Surrogate-model predictions

- Fm3̄m Pt(110)/Pm3̄m ScF₃(100): ML-r2SCAN+rVV10 (remark: this method failed a lab check: work of separation) ideal work of separation (W_sep) 0.51 J/m²
- C2/m CuAl(001)/Fm3̄m YSb(100): ML-r2SCAN+rVV10 ideal work of separation (W_sep) 1.6 J/m²